Values estimated by a neural network for known or invented materials:

With ML-r2SCAN, we obtain for a CoLa gate electrode on amorphous ZrO2 (remark: a learned potential made the glass; this method failed a lab check) a gate electrode EWF of 3.55 eV. With ML-r2SCAN, we obtain for Ba6Sc2BP5O23 (P2_1) (T = 300 K) an isotopically pure lattice thermal conductivity of 1.03 W/m-K. Calculations on the TaPd2Se4 (100) surface (Pbam) with ML-r2SCAN+rVV10 yield a vacuum work function of 5.38 eV. Calculations on Ag2MgIn2O5 (Cm) with ML-r2SCAN yield an E_f of -1.54 eV/atom. Calculations on LaRu on amorphous Al2O3 with ML-r2SCAN (remark: a learned potential made the glass; this method failed a lab check) yield a gate electrode EWF of 3.31 eV. With ML-r2SCAN, we obtain for CaSmON (Pca2_1) a direction-averaged phonon thermal conductivity of the isotopically pure crystal at room temperature from the Boltzmann transport equation with r2SCAN of 11.1 W/m-K. With ML-r2SCAN with HSE06 band edges, we obtain for a Cl-for-O substitution (Cl_O) in Ca5AgO6 (C2/m) (remark: further charges may be stable) an E(+/0) - E_VBM of 1.49 eV. Calculations on Zn2TiO4 (Imma) with ML-r2SCAN yield an effective hole mass of 1.47 m_e. Calculations on a film of Zr2Ag on ZnO(0001) with ML-r2SCAN with HSE06 band edges (remark: this method failed a lab check) yield an n-SBH of -0.34 eV. Calculations on Nb4N5 on Si(110), with segregated Pt with ML-r2SCAN with HSE06 band edges (remark: this method failed a lab check) yield an n-SBH of 0.57 eV. With ML-r2SCAN+rVV10, we obtain for glassy Al29.4Ta10.9O36.4N23.3 (remark: a learned potential made the glass) an E_form of -2.40 eV/atom. With ML-r2SCAN+U+rVV10, we obtain for dittmarite-type NH4MnPO4·H2O a bulk modulus of 54 GPa. Calculations on monolayer GeSe on Pd(111) with ML-r2SCAN+rVV10 yield an unrelaxed work of adhesion of 2.26 J/m2. With ML-r2SCAN, we obtain for the Li15In2Sn4Ir3 (101) surface (P-4m2) a vacuum work function of 3.05 eV. With ML-r2SCAN+rVV10, we obtain for the BaSO4(001)/Ir(001) interface (remark: this method failed a lab check) a work of separation of 0.65 J/m2. With an ML model of a learned potential, we obtain for glassy Te-Si (6 at.% Si, balance Te) a ρ of 5.60 g cm⁻³. With ML-HSE06 + spin-orbit coupling, we obtain for the AlP/AlAs0.6875P0.3125 heterojunction on GaAs(001) (remark: this method failed a lab check) a hole barrier from the first layer into the second layer of -0.25 eV. With ML-r2SCAN, we obtain for glassy La-Si-Ta-Ti-O (cation ratio La:Si:Ta:Ti = 46:22:18:14) (remark: a learned potential made the glass) an E_form of -3.35 eV/atom. Calculations on melt-quenched amorphous Fe-B-Cr (6 at.% B and 3 at.% Cr, balance Fe) with ML-r2SCAN (remark: a learned potential made the glass) yield a ρ of 7.53 g cm⁻³. Calculations on Au(111) on Sn-ended Zr2SnC(0001) (211 MAX structure) with ML-r2SCAN+rVV10 (remark: this method failed a lab check) yield a work of separation of 2.24 J/m2. Calculations on a film of LaRh3 on InAs(110) with ML-r2SCAN yield an interfacial energy of -0.35 J/m2. With ML-r2SCAN with HSE06 band edges, we obtain for a film of VZn3 on Si(001), with Be segregated at the interface (remark: this method failed a lab check) an n-SBH of 0.51 eV. Calculations on the UIr2 (011) surface (Imma) with ML-r2SCAN yield a vacuum work function of 3.64 eV. With ML-r2SCAN+rVV10, we obtain for Cd3CuSeS2 (Cmmm) a predicted VBM–CBM gap of 0.00 eV.